A machine-learned model estimated all of the following values to approximate the stated functional; they are not calculations or measurements. Some random noise has been added.

Our estimated DFT (r2SCAN) estimate of the interface segregation energy (referenced to the dopant inside the semiconductor, negative if the best interface site attracts it) for the V (bcc)/Si(110) heterointerface hosting interstitial carbon (remark: an idealized interface) is about -2.15 eV.
The estimated DFT (r2SCAN) functional places the segregation energy (negative when the best interface site is more stable than a site inside the semiconductor) for gallium substituting for Si at the interface between La2Ni3 and Si(110) (remark: an idealized interface) at -1.12 eV.
The entry for silver at an interstitial site sitting between the Ru film and the Si(111) surface (remark: an idealized interface) records the estimated DFT (r2SCAN) segregation energy (energy change on moving the dopant from inside the semiconductor to its most stable interface site) as about -2.19 eV.
[estimated DFT (r2SCAN)] The interface segregation energy for Lu5Si3 on Si(100) with tellurium substituting for Si at the interface (remark: an idealized interface) is -2.5 eV.
The table lists the estimated DFT (r2SCAN) segregation energy per dopant atom for interstitial fluorine at the boundary between Ge(100) and a film of PdSi (remark: an idealized interface) as -0.7 eV.
For one sulfur atom in an interstitial position at the interface between Pt3Si and SiGe(100) (remark: an idealized interface), the solute segregation energy (energy with the dopant at its preferred interface site less that with it in the semiconductor) expected from estimated DFT (r2SCAN) is about -2.8 eV.
For the segregation energy (final minus initial energy as the dopant leaves the semiconductor interior for the best interface site) for the nitrogen interstitial at the plane of contact between W and Si(111) (remark: an idealized interface), the estimated DFT (r2SCAN) value is -2.2 eV.
